Machine-learning estimates, not calculations

P63/mmc C(0001) on P42/mnm IrO2(101) was studied in ML-estimated r2SCAN+rVV10, where its work of separation equals 0.42 J/m².